Surrogate-model predictions

baddeleyite-type HfO₂, interstitial vanadium neighboring a Nb-on-Hf substitution
functional: estimated HSE06
binding energy of the complex (isolated defects minus complex) for (Nb_Hf–vanadiumᵢ) (q = +3) from Nb_Hf (q = +1) + vanadiumᵢ (q = +2): -0.33 eV

4H-SiC, Sb on the Si site beside O replacing a C atom
functional: ML-estimated HSE06
fixed-charge binding energy (q = +1): 1.73 eV

wurtzite GaN (space group P63mc), fluorine replacing a nitrogen atom beside copper replacing a gallium atom
functional: ML-predicted HSE06
binding energy (positive if they attract) (Fermi level at the conduction band's bottom): 1.76 eV